| Compound | Space group | Method | Formation energy [eV per atom] |
|---|---|---|---|
| Ti2MgB6 | P63/mmc | ML-OFR2 | -0.78 |
| LaYH2I4 | P-6m2 | ML-r2SCAN+rVV10 | -1.42 |
| InCuSc4C2 | P-6m2 | ML-r²SCAN | -0.50 |
| SnNiMg2O6 | C2/m | ML-r2SCAN+U | -1.93 |